Surrogate-model predictions for real and hypothetical materials (not first-principles results)

crystal	space group	method	predicted E_g [eV]
Mg4Cd2Sb2Te3	No. 166	ML-G0W0 with spin-orbit coupling	0.91
C8H7F3O6BaS	No. 2	ML-HSE06	5.23
PtIrO3	No. 12	ML-HSE06+D3	0.40
Cd2ZnTeS2	No. 156	ML-HSE06	0.90
NaMg2AlO4	No. 166	ML-GW (G₀W₀@HSE06)	8.59
GeSi2	No. 74	ML-evGW0	1.18
FrSc(HfO3)2	No. 15	ML-HSE06	5.80
RbHfZrSb3O12	No. 146	ML-DD-RSH-CAM with spin-orbit coupling	6.44
Ag2TeS3	No. 36	ML-HSE06	2.28
Sr4CrTa3O12	No. 229	ML-HSE06	0.00
SnIrO4	No. 109	ML-HSE06	0.93
LaZn3PSe3	No. 160	ML-DD-r2SCANH with spin-orbit coupling	1.87
Y2OBr3	No. 12	ML-HSE06	1.51
GaCu2Si2Te4AuSe3	No. 14	ML-HSE06	1.57
NiSnO3	Pnma	an ML model of an optimally tuned hybrid with spin-orbit coupling	3.36
K2Na(SCN)3	No. 33	ML-HSE06	5.23
GeB4O8	Pba2	ML-HSE06	6.87
CsCaVS4	P21/m	ML-DD-r2SCANH with spin-orbit coupling	3.16
LiMg6YO8	No. 123	ML-DD-r2SCANH	6.95
Na6Mn2Ga2Rh4S15	P1	ML-DD-RSH-CAM with spin-orbit coupling	1.64
Ge2TiO(AsO4)2	No. 14	ML-HSE06	4.24
Ca2TeSe	No. 227	ML-G0W0 with spin-orbit coupling	3.01
CrZr3(SbO4)6	R3	ML-HSE06	3.06
Ba4ZnSnNb2O12	No. 166	ML-HSE06	4.73
Ba2Cd9Se12S3	No. 64	ML-HSE06	1.52
NbAg3Po4	No. 215	ML-HSE06	1.34
Y2WS6	No. 136	ML-HSE06	1.03
Ga5As5H5I2BrCl2	No. 31	ML-HSE06+D3	2.02
Ag2TeF6	No. 148	ML-HSE06	4.23
Te2ZnNi3As4	No. 115	ML-HSE06	0.00
Hf3ZrNb11O23	Pbam	ML-HSE06	0.90
NaGdBe2Cl8	No. 97	ML-HSE06	5.69